# Predictions of a model fitted to DFT for possibly hypothetical materials

ML-DFT-r2SCAN run on Zr3Y2C5 (R-3m, #166) finished: phonon free energy at 298 K = 37 meV atom⁻¹